# A fitted model's guesses for real and hypothetical materials

[ML-r2SCAN+rVV10 with HSE06 band edges] rhombohedral NaScO2 (0001)/cubic Ca3BiN (110): valence band discontinuity ΔEv (positive if higher in NaScO2) = -4.00 eV
[ML-r2SCAN+rVV10 with HSE06 band edges] orthorhombic Ge2ON2 (010)/tetragonal InPS4 (100): valence band discontinuity ΔEv (positive if higher in Ge2ON2) = -0.87 eV
[ML-r2SCAN+rVV10 with HSE06 band edges] cubic CuI (110)/lorándite TlAsS2 (001): valence band discontinuity ΔEv (positive if higher in CuI) = 0.72 eV
[ML-r2SCAN+rVV10 with HSE06 band edges] rhombohedral TlBiS2 (0001)/cubic C (111): valence band discontinuity ΔEv (positive if higher in TlBiS2) = 1.66 eV
[ML-r2SCAN+rVV10 with HSE06 band edges] F-43m GaAs(110) on P-3m1 Mg3Sb2(10-11): valence band discontinuity ΔEv (positive if higher in GaAs) = -0.46 eV
[ML-r2SCAN+rVV10 with HSE06 band edges] tetragonal PtS (112)/high-temperature BaSiO3 (001), fit 2: valence band discontinuity ΔEv (positive if higher in PtS) = 2.69 eV
[ML-r2SCAN+rVV10 with HSE06 band edges] trigonal CaZn2P2 (0001)/cubic Ge (110), fit 2: valence band discontinuity ΔEv (positive if higher in CaZn2P2) = -0.47 eV
[ML-r2SCAN+rVV10 with HSE06 band edges] trigonal SrSb2O6 (10-12)/cubic BAs (100): valence band discontinuity ΔEv (positive if higher in SrSb2O6) = -4.17 eV
[ML-r2SCAN+rVV10 with HSE06 band edges] hexagonal PbI2 (0001) [4H polytype]/orthorhombic Sr3Sn2O7 (100): valence band discontinuity ΔEv (positive if higher in PbI2) = -0.91 eV
[ML-r2SCAN+rVV10 with HSE06 band edges] tetragonal CaHI (001)/rhombohedral RhF3 (10-14): valence band discontinuity ΔEv (positive if higher in CaHI) = 0.28 eV
[ML-r2SCAN+rVV10 with HSE06 band edges] orthorhombic V2MoO8 (010)/orthorhombic Ca3SiO (110), fit 2: valence band discontinuity ΔEv (positive if higher in V2MoO8) = -2.14 eV
[ML-r2SCAN+rVV10 with HSE06 band edges] TiO2 (101) (I41/amd)/orthorhombic YAlO3 (001): valence band discontinuity ΔEv (positive if higher in TiO2) = -0.30 eV
[ML-r2SCAN+rVV10 with HSE06 band edges] tetragonal BaTiO3 (100)/LuInO3 (11-20) (R-3c): valence band discontinuity ΔEv (positive if higher in BaTiO3) = 0.07 eV
[ML-r2SCAN+rVV10 with HSE06 band edges] cubic AlAs (110)/trigonal SrZn2As2 (0001): valence band discontinuity ΔEv (positive if higher in AlAs) = -0.64 eV
[ML-r2SCAN+rVV10 with HSE06 band edges] orthorhombic ScAlN2 (100) [wurtzite (11-20)]/α-GaF3 (01-12): valence band discontinuity ΔEv (positive if higher in ScAlN2) = 4.42 eV
[ML-r2SCAN+rVV10 with HSE06 band edges] F-43m InP(110) on P-62m CaAgP(10-10): valence band discontinuity ΔEv (positive if higher in InP) = -1.25 eV
[ML-r2SCAN+rVV10 with HSE06 band edges] trigonal CaSb2O6 (10-12)/rhombohedral CaCN2 (11-20), fit 2: valence band discontinuity ΔEv (positive if higher in CaSb2O6) = -2.35 eV
[ML-r2SCAN+rVV10 with HSE06 band edges] P-1 Te3SeO8(001) on F-43m BeTe(100), fit 2: valence band discontinuity ΔEv (positive if higher in Te3SeO8) = -2.98 eV
[ML-r2SCAN+rVV10 with HSE06 band edges] Fm-3m SnTe(110) on C2/m ZnV2O6(001): valence band discontinuity ΔEv (positive if higher in SnTe) = 3.15 eV
[ML-r2SCAN+rVV10 with HSE06 band edges] cubic Rb2SnCl6 (110)/hexagonal LaSeF (10-10): valence band discontinuity ΔEv (positive if higher in Rb2SnCl6) = -2.79 eV
[ML-r2SCAN+rVV10 with HSE06 band edges] monoclinic SrGeO3 (10-1)/kesterite-type Cu2ZnSnS4 (001), fit 2: valence band discontinuity ΔEv (positive if higher in SrGeO3) = -3.34 eV
[ML-r2SCAN+rVV10 with HSE06 band edges] cubic LaN (100)/M-NdNbO4 (010) (remark: 4f levels left out): valence band discontinuity ΔEv (positive if higher in LaN) = 3.63 eV
[ML-r2SCAN+rVV10 with HSE06 band edges] rhombohedral BiAlO3 (11-20)/rhombohedral Th3N4 (0001): valence band discontinuity ΔEv (positive if higher in BiAlO3) = -2.19 eV
[ML-r2SCAN+rVV10 with HSE06 band edges] cubic MnS (100)/high-temperature BaSiO3 (001): valence band discontinuity ΔEv (positive if higher in MnS) = 3.31 eV